Pd4TcMgSr2 (space group R-3m) by ML-r2SCAN meta-GGA -> bare plasma frequency ω_pl 2.9 eV
YIrAs (space group P-62m) by ML-r2SCAN meta-GGA -> bare plasma frequency ω_pl 2.9 eV
Y8FeSn2 (space group Immm) by ML-r2SCAN meta-GGA -> bare plasma frequency ω_pl 1.9 eV
GaCoPS3 (space group P21/m) by ML-r2SCAN meta-GGA -> bare plasma frequency ω_pl 1.4 eV
InZr2Sb3 (space group P-4m2) by ML-r2SCAN meta-GGA -> bare plasma frequency ω_pl 3.6 eV
Al5AuSi4 (space group Pmm2) by ML-r2SCAN meta-GGA -> bare plasma frequency ω_pl 4.1 eV
Ni7La4 (space group C222) by ML-r2SCAN meta-GGA -> bare plasma frequency ω_pl 2.0 eV
RhIr3CoZn3Hf2 (space group Cmmm) by ML-r2SCAN meta-GGA -> bare plasma frequency ω_pl 3.6 eV
Sc10BiTe4Se5 (space group R-3m) by ML-r2SCAN meta-GGA -> bare plasma frequency ω_pl 2.6 eV
Pt3Pd (space group Pm-3m) by ML-r2SCAN meta-GGA -> bare plasma frequency ω_pl 7.5 eV
Ga14AlMg3Y4La6 (space group R-3) by ML-r2SCAN meta-GGA -> bare plasma frequency ω_pl 2.6 eV
Np6La9Cs6P4S20 (space group Amm2) by ML-r²SCAN+rVV10 -> bare plasma frequency ω_pl 0.9 eV
BaPt2Si2 (space group I-42d) by ML-r2SCAN meta-GGA -> bare plasma frequency ω_pl 3.6 eV
Mn2IrTi (space group P4/mmm) by ML-r2SCAN meta-GGA -> bare plasma frequency ω_pl 4.0 eV
Sc5ZrRh4 (space group P4/mmm) by ML-r2SCAN meta-GGA -> bare plasma frequency ω_pl 3.5 eV
La6Y3Mn2Al13 (space group Immm) by ML-r2SCAN meta-GGA -> bare plasma frequency ω_pl 1.8 eV